Surrogate-model predictions for materials that may not exist:

We ran ML-HSE06 on Cs2MoSe4 (Pnma, no. 62) and found that its predicted E_gap is 1.85 eV.
When Sr3Al2O6 (I4/mmm, no. 139) is calculated with an ML model of a calculation of effective masses (r2SCAN on HSE06's structure, without spin-orbit coupling), the direction-averaged hole mass is 1.17 mₑ.